Surrogate-model predictions

formula  theory  remark  work of separation (WoS) [J/m²]
Ni(001) on LaScO3(010) (orthorhombic perovskite structure)  ML-predicted r2SCAN+rVV10  this method failed a lab check: a work of adhesion's change between two substrates  1.7